Rough figures, taken from calculations and perturbed at random.

With exchange and correlation described by approximate r2SCAN+rVV10, the work of separation per unit area for the Pm-3m YMg(111)/P3$_1$21 IrGe$_4$(0001) interface is about 3.54 J/m2.
Next is C2/c Nb2O5(111) on Pnma Sr3SiO(010), where approximate r2SCAN+rVV10 puts the work of separation per unit area at 1.83 J/m2.
Within approximate r2SCAN+rVV10, the work of separation per unit area for P-6m2 InSe(0001) on C2/m Gd3BiO3(20-1) comes to about 0.48 J/m2.
System: the Pm-3m PrCd(110)/Fm-3m Cu(111) interface; functional: approximate r2SCAN+rVV10; work of separation per unit area: about 2.17 J/m2.
Checked the approximate r2SCAN+rVV10 work of separation per unit area for the R3m BaTiO$_3$(11-20)/R-3m RbNdO$_2$(10-14) interface and got about 0.52 J/m2.
What does approximate r2SCAN+rVV10 give for the interface separation energy of a film of Sb(0001) on YB$_6$(111) (calcium hexaboride structure)? 0.54 J/m2.
For F-43m GaSb(110) on Ia-3 Y2O3(110), the approximate r2SCAN+rVV10 work of separation per unit area is 0.05 J/m2.
At the approximate r2SCAN+rVV10 level, the work of separation per unit area for the Fm-3m TaC(100)/I-42m Zr$_3$GeO$_8$(001) interface (remark: this method failed a lab check: work of separation) is 1.24 J/m2.
Evaluating the interface separation energy for a film of W(110) on LaAlO$_3$(10−10) (rhombohedral perovskite structure) (remark: this method failed a lab check: a work of adhesion's change between two substrates) with approximate r2SCAN+rVV10 gives about 1.47 J/m2.
In approximate r2SCAN+rVV10, the work of separation per unit area associated with the R-3m PtCoO$_2$(01-12)/Im-3m Nb(110) interface is 4.21 J/m2.
Checked the approximate r2SCAN+rVV10 work of separation per unit area for the Pnnm Zr$_2$Se(010)/Fm-3m CoSi$_2$(111) interface and got about 3.78 J/m2.
Estimated interface separation energy for a film of CoAl(110) on N-terminated TaN(10−12) (tungsten carbide structure) (approximate r2SCAN+rVV10): 2.64 J/m2.
Q: What is the approximate r2SCAN+rVV10 work of separation per unit area for the Pnma CaMnO$_3$(010)/Pm-3m TlCl(100) interface? A: about 1.24 J/m2.
Turning to a film of Y(0001) on Mo-terminated Mo$_2$B(001) (CuAl2 structure), the approximate r2SCAN+rVV10 interface separation energy amounts to 3.71 J/m2.
Here the work of separation per unit area for the P2$_1$/c Ca$_3$WO$_6$(001)/Pmc2$_1$ AlGaN$_2$(010) [wurtzite (10-10)] interface is given by approximate r2SCAN+rVV10 as about 1.31 J/m2.
What does approximate r2SCAN+rVV10 give for the work of separation per unit area of the Pm-3m LaMg(100)/P2$_1$/c Co$_2$Al$_9$(001) interface? 2.4 J/m2.
The approximate r2SCAN+rVV10 data give the work of separation per unit area for the R-3 Mo$_3$Te$_4$(11-20)/Pm-3m ThTe(100) interface as about 2.2 J/m2.
